Surrogate-model predictions

{"compound": "cubic MgAg(111) grown on cubic Co2MnGa(110)", "method": "ML-predicted r²SCAN+rVV10", "ideal work of separation (W_sep) [J/m2]": 2.46}